Surrogate-model predictions

trigonal CaZn2P2 (0001) with an orthorhombic PdSi (101) overlayer / ML-r²SCAN+rVV10 (remark: this method failed a lab check: work of separation) / work of interfacial separation: 1.28 J/m2
face-centered cubic Au (110) with a cubic LaZn (110) overlayer / ML-r²SCAN+rVV10 / work of interfacial separation: 3.1 J/m2
rhombohedral BaSnF6 (01-12) with a monoclinic MoO2 (10-1) overlayer / ML-r²SCAN+rVV10 (remark: this method failed a lab check: work of separation) / work of interfacial separation: 0.72 J/m2
orthorhombic LaYO3 (001) with a cubic CoGa (110) overlayer / ML-r²SCAN+rVV10 (remark: this method failed a lab check: work of separation) / work of interfacial separation: 1.21 J/m2